Estimates, from a fitted model

For each compound: ML-estimated unit-cell parameter c [Å]; ML-estimated Debye temperature [K]; ML-estimated bulk modulus [GPa]
FKSSr [P4/nmm] | 13.08 310 40.9
TbZnCo [P-62m] | 4.788 255 82
HoOSi [P4/nmm] | 12.32 414 116
Ca3Sc2SeO5 [P4/mmm] | 14.57 452 104
CaMgC [P4/nmm] | 6.68 529 69
Sr7NiIr2O12 [R-3c] | 13.37 344 124
Y2Fe14Si5 [I41/amd] | 7.06 456 147
DyMn2Si2C [P4/mmm] | 5.58 482 142
Rb3Bi2Au3 [R-3m] | 20.26 115 20.2
Sr2MnCa2As2O2 [I4/mmm] | 19.10 274 58
SrIrPtO6 [P312] | 5.56 301 91
BaIn4 [I4/mmm] | 13.12 187 38.7
TiAsRu [P-62m] | 3.403 339 185
Si9Au31 [P4/m] | 5.06 160 134
Dy2Zn6Ge3 [P-62m] | 4.170 334 84
LaCoH [P4/nmm] | 6.30 237 60
Sr2Na3F7 [I4/mmm] | 10.87 395 51
NaInF4 [P31] | 7.82 346 60
MgBHN2 [I4/mmm] | 9.83 512 68
HoAg2Ge2 [I4/mmm] | 10.85 270 89
K3GdV2O8 [P-3m1] | 7.16 329 49.8
Ba3Ge16Pd4 [I4/mmm] | 9.79 251 74
Dy3Mn3Al2Si [P-62m] | 4.718 326 79
Ce2S2CN2 [P-3m1] | 8.98 282 72